Machine-learning estimates for real and hypothetical materials (not calculations).

ML-r2SCAN+rVV10 and r2SCAN run on Mg2TeO [R3m, #160] finished: size of hydrostatic d = 2.7 pC/N